Calculated results with some random noise added

approximate HSE06 run on monoclinic ZrO2 in P21/c, Cl on O's site next to Si on Zr's site (remark: some electrons of Si_Zr(-2) may be the host's own) finished: binding energy (Fermi level at the conduction band's bottom) = 0.6 eV
approximate HSE06 run on Hf0.5Zr0.5O2 in hafnia's polar orthorhombic form, with Hf and Zr in alternate (001) planes, first-neighbour pair formed by the Zr monovacancy and a single W atom replacing Hf (remark: some electrons of W_Hf–v_Zr(-8) may be the host's own; W_Hf–v_Zr(-8) may not be converged; the host may rearrange around W_Hf–v_Zr(-8); some electrons of W_Hf(-4) may be the host's own; v_Zr can rearrange into a lower defect; a level of W_Hf–v_Zr may be missing) finished: binding energy (attraction positive) for W_Hf(-4) + v_Zr(-4) → W_Hf–v_Zr(-8) = -1.57 eV
approximate HSE06 run on 4H-SiC, B on Si's site next to interstitial O (remark: B_Si–O_i(+1) can rearrange into a lower defect; B_Si–O_i can rearrange into a lower defect) finished: binding energy (positive if they attract) (B_Si(0) + O_i(+1) → B_Si–O_i(+1)) = 2.21 eV
approximate HSE06 run on InGaZnO4 in P2/m, Zn vacancy beside Ga on the Zn site, an ordered alloy finished: complex binding energy, Ga_Zn(+1) + v_Zn(-2) → Ga_Zn–v_Zn(-1) = 0.59 eV
approximate HSE06 run on wurtzite AlN in P63mc, first-neighbour pair formed by the Al vacancy and the Zr_Al substitutional defect finished: transition level above valence band (+1/0) = 0.64 eV
approximate HSE06 run on α-quartz SiO2, H_i interstitial beside a magnesium atom occupying a silicon site finished: binding energy (positive if they attract) (Mg_Si(-2) + H_i(+1) → Mg_Si–H_i(-1)) = 3.54 eV
approximate r2SCAN run on HfO2 in Pca21, Ni(i) carrying total charge +2, polar orthorhombic, unpaired electrons: 2 finished: migration barrier (along [0 0 1]) = 2.03 eV
approximate DFT (r2SCAN) run on hexagonal boron nitride in P6_3/mmc, interstitial vanadium diffusion, charge state +2, unpaired electrons: 3 finished: migration barrier within the (0 0 1) plane = 1.64 eV
approximate HSE06 run on WSe2 in P63/mmc, Sn on interstitial sites carrying total charge +2, bulk 2H (remark: r2SCAN's barrier changed by -0.26 eV from the smaller supercell to the larger, so it may not be converged in the cell's size) finished: kinetic barrier to long-range diffusion (within the (0 0 1) plane) = 1.4 eV
approximate HSE06 run on 2H-MoS2 in P63/mmc, Re_Mo-V_Mo complex finished: transition level below conduction band (-1/-2) = 0.41 eV
approximate HSE06 run on rutile GeO2, Ga on Ge's site next to N on O's site (remark: Ga_Ge–N_O(+4) may not be converged; Ga_Ge–N_O(+3) has rearranged away from the named sites) finished: +4/+3 charge-state transition energy above the VBM = 1.3 eV
approximate r2SCAN run on La2O3, interstitial He atoms, q = 0, hexagonal (remark: The lowest form's or the saddle's largest moves, in the smaller cell and then in HSE06, add up to over 0.8 Å, so HSE06's value is less sure) finished: migration barrier (within the (0 0 1) plane) = 1.04 eV
approximate HSE06 run on silicon, Au_Si-F_i complex finished: E_B (neutral) = 1.51 eV
approximate HSE06 run on cubic Y2O3, hafnium on the yttrium site paired with interstitial hydrogen finished: ε(+2/0) referenced to the valence band edge = 2.96 eV
approximate r2SCAN run on TiO2 in P42/mnm, Pd on interstitial sites, q = +2, rutile finished: migration barrier (along [0 0 1]) = 1.02 eV
approximate r2SCAN run on zinc-blende ZnTe, Ru in interstitial configuration [0], unpaired electrons: 2 (remark: The search reached its limit of time before it had tried every likely hop, so a lower path is likelier than usual) finished: migration enthalpy (in all three dimensions) = 0.95 eV
approximate HSE06 run on tetragonal SrTiO3, complex of an Al_Ti substitution and a H interstitial (remark: sensitive to the host's soft mode; the perfect host can distort, which the reference lacks) finished: +1/0 transition level relative to the CBM (downward) = 2.69 eV
approximate HSE06 run on bulk 2H-WS2, complex of nitrogen at a sulfur site and nitrogen at a sulfur site (remark: N_S–N_S(-1) has its parts in two layers) finished: 0/-1 level below the conduction band minimum = 1.51 eV
approximate HSE06 run on zinc-blende SiGe in F-43m, nearest-neighbor pair of an O_i interstitial and an oxygen interstitial, an ordered alloy finished: binding energy (positive if they attract) (between neutral defects) = 0.64 eV
approximate HSE06 run on Si2N2O in Cmc21, complex of the Al-on-Si substitution and one Al atom in place of a host Si atom at nearest-neighbour separation finished: ε(-1/-2) above the valence band maximum = 1.88 eV
approximate r2SCAN run on Ag, N(i), fcc finished: diffusion barrier (in all three dimensions) = 1.29 eV
approximate HSE06 run on wurtzite GaN in P63mc, substitutional Mn on the Ga site with substitutional B on the Ga site as its nearest neighbour finished: pair binding energy (B_Ga(0) + Mn_Ga(+1) → B_Ga–Mn_Ga(+1)) = 0.2 eV
approximate HSE06 run on bixbyite In2O3 in Ia-3, Zr_In substitutional defect as a nearest neighbour of a single Zr atom replacing In finished: binding energy in the neutral charge state = -0.44 eV
approximate r2SCAN run on In0.5Ga0.5As, with In and Ga in alternate (001) planes (the real alloy is mostly random), Se substituting As and migrating via a As vacancy in the +2 charge state (remark: The guest and the vacancy have formal charges of one sign, so they may repel, and be kept together only by the definition) finished: energy barrier for diffusion (excluding formation) (within the (0 0 1) plane) = 3.01 eV
approximate HSE06 run on bixbyite Sc2O3, N on O's site next to a vacancy of O finished: binding energy for N_O(+2) + v_O(+2) → N_O–v_O(+4) = -0.39 eV
approximate HSE06 run on zinc-blende InP in F-43m, C on P's site next to C on P's site finished: binding energy (positive if they attract) (C_P(-1) + C_P(-1) → C_P–C_P(-2)) = -0.49 eV